# Values estimated by a neural network for possibly hypothetical materials (not first-principles results)

We ran ML-DFT (r2SCAN) on monoclinic Ga6 Ru3 W1 (P2_1/m) and found that its ΔEf with SOC is -0.20 eV per atom.

When orthorhombic Au4 La1 Pd3 Sr5 (Fmmm) is calculated with ML-DFT (r2SCAN), the ΔEf with SOC is -0.71 eV per atom.